Estimates, from a fitted model

# ML-estimated volume modulus [GPa]
Ti3Si0.32Ge0.68C2 is 177
InAlO3 is 210
Mo3Sb5.38Te1.62 is 111
Rh7C3 is 249
Ir0.7Co0.3O2 is 262
BaReAg3F12 is 31.3
Y2Ru2P2O11 is 134
SrCuAs2O7 is 62